Formula, Functional, Valence band offset (film relative to the substrate) [eV]
ZnGa₂Se₄ (100) [I-4]/MgF₂ (100) [P4₂/mnm] heterojunction, ML-r2SCAN+rVV10 with HSE06 band edges, 4.8
C2/m Ga2O3(100) on Pnma MoO3(100), ML-r2SCAN+rVV10 with HSE06 band edges, 1.8
MgI₂ (0001) [P-3m1]/HgI₂ (001) [P4₂/nmc] heterojunction, ML-r2SCAN+rVV10 with HSE06 band edges, -0.5
Pm-3m CsPbBr3(110) on F-43m GaP(110), ML-r2SCAN+rVV10 with HSE06 band edges, 0.0